These calculated values have been blurred a little, so none is exact.

The approximate r2SCAN transition level above valence band (+1/0) for the Zr–Be complex (ZrAl–BeAl) in AlN is 0.05 eV.
For the hole barrier from the first layer into the second for an In0.875Al0.125As0.25P0.75/In0.5625Ga0.4375As0.5625P0.4375 heterostructure grown on InP(110), the approximate HSE06+SOC value is about -0.17 eV.
Result for Na as an interstitial at the interface of Si0.5Ge0.5 on Si(001) (1.69×10¹⁴ per cm²) (remark: the alloy is an ordered stand-in), approximate HSE06 level, energy relative to the main interface site (as an interstitial, in the interface): about 0.04 eV.
The approximate r2SCAN value of the lowest energy found relative to the nearest pair (charge 0, 4.36 Å apart) for the F–Al complex (FO–AlSi) in zircon (ZrSiO4) is about 0.7 eV.
Next is the Zn vacancy (VZn) in ZnTe, where approximate HSE06 puts the transition level below conduction band (-1/-2) at 1.99 eV.
Approximate r2SCAN | the K–Sn complex (K(i)–Sn(Si)) in α-quartz SiO2 (remark: the host may rearrange around Sn_Si–K_i(-1); the host may rearrange around K_i(-1)) | binding energy (positive if they attract) (Sn_Si(0) + K_i(-1) → Sn_Si–K_i(-1)) | 4.81 eV
The entry for P on Si's site next to a vacancy of Hf in HfSiO4 (I41/amd) (remark: P_Si–v_Hf(-5) may not be converged; P_Si–v_Hf can rearrange into a lower defect) records the approximate PBE0 transition level above valence band (-3/-5) as 7.17 eV.
The segregation energy (from the interior of GaP) for the GaP/Si(001) interface containing Na interstitials (1.69×10¹⁴ atoms/cm²), according to approximate HSE06, is about -0.3 eV.
